Rough figures, taken from calculations and perturbed at random

[approximate HSE06] ordered Hf0.5Zr0.5O2 (Pc, #7), H–Ga complex (H_i–Ga_Hf), an ordered alloy: (0/2−) charge transition level above the VBM = 4.13 eV
[approximate HSE06] zircon-type hafnium(IV) silicate, vacancy–Si complex (V_Hf–Si_Hf) (remark: Si_Hf–v_Hf(-4) may not be converged): (2−/4−) charge transition level above the VBM = 2.16 eV
[approximate HSE06] 4H-carborundum, vacancy–S complex (V_C–S_C): (2+/+) charge transition level above the VBM = 1.29 eV
[approximate HSE06] α-quartz SiO2 (P3221), vacancy of O next to interstitial H (remark: v_O–H_i(+3) is lower with its parts further apart; v_O–H_i(+3) may not be converged): (3+/+) charge transition level above the VBM = 1.25 eV
[approximate HSE06] cubic gallium monoarsenide, Te–Si complex (Te_As–Si_Ga): (2+/0) charge transition level above the VBM = 1.35 eV
[approximate HSE06] h-boron nitride (P63/mmc, #194), vacancy–Be complex (V_B–Be_B) (remark: Be_B–v_B(-3) may not be converged; Be_B–v_B(-4) may not be converged; Be_B–v_B can rearrange into a lower defect): (3−/4−) charge transition level above the VBM = 4.89 eV
[approximate HSE06] monoclinic zirconium(IV) oxide (P21/c, #14), Mg–Cl complex (Mg_Zr–Cl_O): (−/2−) charge transition level above the VBM = 5.62 eV
[approximate HSE06] monoclinic gallium sesquioxide, H–Si complex (H_i–Si_Ga): (2+/0) charge transition level above the VBM = 4.39 eV
[approximate HSE06] theta-Al2O3 (C2/m), N on O's site next to a vacancy of Al (remark: N_O–v_Al(+2) can rearrange into a lower defect; N_O–v_Al can rearrange into a lower defect): (3+/2+) charge transition level above the VBM = 1.68 eV
[approximate HSE06] zincblende Si0.5Ge0.5 (F-43m, #216), H–Sn complex (H_i–Sn_Ge), an ordered alloy (remark: Sn_Ge–H_i(+1) can rearrange into a lower defect): (+/−) charge transition level above the VBM = 1.09 eV
[approximate HSE06] monoclinic hafnium(IV) oxide, W–S complex (W_Hf–S_O) (remark: a level of S_O–W_Hf may be missing): (4+/2+) charge transition level above the VBM = 1.11 eV
[approximate HSE06] zincblende cadmium(II) telluride, P–Ag complex (P_Te–Ag_Cd) (remark: the host may rearrange around Ag_Cd–P_Te(0)): (0/−) charge transition level above the VBM = 0.57 eV
[approximate HSE06] wurtzite GaN (P63mc), Li on Ga's site next to interstitial F (remark: Li_Ga–F_i can rearrange into a lower defect): (−/2−) charge transition level above the VBM = 1.67 eV
[approximate HSE06] carbon (Fd-3m, #227), Sn–O complex (Sn_C–O_C): (−/2−) charge transition level above the VBM = 3.51 eV